Surrogate-model predictions

Formula	Theory	Remark	Separation work [J/m^2]
PtTe (0001) [R-3m]/gallium arsenide (110) [F-43m] junction	ML-estimated r²SCAN+rVV10	this method failed a lab check: work of separation	0.35
magnesium diboride (10-11) [P6/mmm]/titanium carbide (100) [Fm-3m] junction	ML-estimated r²SCAN+rVV10	-	2.76